Machine-learning estimates, not calculations

According to ML-predicted r2SCAN+rVV10, a film of Hf(10-10) on CuGaTe2(103) (remark: this method failed a lab check: work of separation) has an interface separation energy of 2.44 J m⁻².

According to ML-predicted r2SCAN+rVV10, a film of YGe3(010) on CoGe2(111) has an interface separation energy of 2.49 J m⁻².